Rough figures, taken from calculations and perturbed at random

diamond cubic Si [Fd-3m], B on Si's site next to B on Si's site / approximate HSE06 / Eb for Fermi level at the valence band maximum (isolated defects minus complex) -0.48 eV
monoclinic ZrO2 [P21/c], C on O's site next to C on O's site / approximate HSE06 (remark: C_O–C_O(+8) has rearranged away from the named sites; C_O–C_O(+8) may not be converged; the host may rearrange around C_O(+4); a level of C_O–C_O may be missing) / Eb for C_O^4+ + C_O^4+ ⇌ (C_O–C_O)^8+ (isolated defects minus complex) -1.04 eV
SiO2 [P3221], As migration by the interstitial mechanism, α-quartz, charge -1 / approximate r2SCAN / energy barrier for migration along [0 0 1] 1.38 eV
HZO (HfZrO4) [Pc, No. 7], complex formed by W incorporated on the Hf sublattice and Y incorporated on the Hf sublattice, an ordered alloy / approximate HSE06 (remark: some electrons of W_Hf–Y_Hf(-4) may be the host's own) / (2-/4-) charge transition level above the VBM 4.51 eV